the junction between In0.5Ga0.5As0.9375P0.0625 and InP grown on GaAs(001) was studied in ML-HSE06 + SOC (remark: this method failed a lab check), where its hole barrier from the first layer into the second equals 0.44 eV.